In place of calculations or measurements, all entries below give a machine-learned model's estimate of what the named method would yield. Some random noise has been added.

Next is substitutional gallium on the Ge site at the TaPd3 (relaxed from COD 1523443)/Ge(100) interface (remark: an idealized interface), where ML-estimated r²SCAN puts the segregation energy (energy change on moving the dopant from inside the semiconductor to its most stable interface site) at -0.6 eV.
Property: segregation energy; system: the C49-TiSi2/SiGe(110) heterointerface hosting antimony on the Si sublattice (remark: an idealized interface); ML-estimated r²SCAN value: -1.08 eV.
Applied to interstitial zirconium at an interface site in the IrO2/Si(100) stack (remark: an idealized interface), ML-estimated r²SCAN gives the segregation energy per dopant atom as -2.0 eV.
Evaluating the segregation energy (best interface site versus semiconductor bulk, negative values favour pile-up) for an extra nitrogen atom between lattice sites at the buried interface of YRh5-covered Si(110) (remark: an idealized interface) with ML-estimated r²SCAN gives -2.6 eV.
Property: dopant segregation energy (best interface site relative to the semiconductor interior, negative if the interface is preferred); system: an interstitial tantalum atom at the boundary between Si(111) and a film of W5Si3 (remark: an idealized interface); ML-estimated r²SCAN value: about -3.5 eV.
Estimated interfacial segregation energy (energy at the preferred interface site, taking the semiconductor interior as zero) for the Sn_Si substitutional defect at the junction of VGe2 (CrSi2 type) and SiGe(110) (remark: an idealized interface) (ML-estimated r²SCAN): -0.5 eV.
The ML-estimated r²SCAN value of the best-site segregation energy for one aluminum atom in an interstitial position at the interface of Hf3Ge2 on Si(100) (remark: an idealized interface) is about -2.15 eV.
The best-site segregation energy for Sn on SiGe(110) with an interstitial hydrogen atom at the interface (remark: an idealized interface), according to ML-estimated r²SCAN, is -0.8 eV.
System: the Au_i defect at the ZrGa/Si(110) interface (remark: an idealized interface); functional: ML-estimated r²SCAN; interfacial dopant segregation energy: about -2.1 eV.
ML-estimated r²SCAN | antimony at a site normally held by Si at the interface of Bi (arsenic type) on Si(100) (remark: an idealized interface) | interface segregation energy (lowest-energy interface site minus semiconductor bulk site) | about -0.4 eV
For a substitutional selenium atom located at the SiGe(110)/Ti5Ge3 boundary (remark: an idealized interface), ML-estimated r²SCAN gives the segregation energy (final minus initial energy as the dopant leaves the semiconductor interior for the best interface site) as -2.5 eV.
Method: ML-estimated r²SCAN; property: best-site segregation energy (interface minus semiconductor interior); structure: an interstitial titanium atom at the junction of Pd and SiGe(100) (remark: an idealized interface); value: -2.21 eV.
Based on ML-estimated r²SCAN, the segregation energy (minimum dopant energy over interface sites minus its energy within the semiconductor) for selenium occupying one Si site at an interface site in the HfGe2/Si(110) stack (remark: an idealized interface) is estimated at -2.03 eV.
Note that the ML-estimated r²SCAN segregation energy (dopant energy at the best interface site minus that inside the semiconductor) for an interface between a-Ga2O3 and Si(100) containing the tantalum interstitial (remark: an idealized interface; a learned potential made the glass) is 0.0 eV.
This section concerns indium occupying one Ge site at the interface of Ge(100) with an overlayer of VB (remark: an idealized interface), whose segregation energy (final minus initial energy as the dopant leaves the semiconductor interior for the best interface site) in ML-estimated r²SCAN is -0.69 eV.
At the ML-estimated r²SCAN level, the segregation energy (dopant energy at the best interface site minus that inside the semiconductor) for beryllium on the Si sublattice at the buried interface of TiAl-covered Si(100) (remark: an idealized interface) is -1.9 eV.
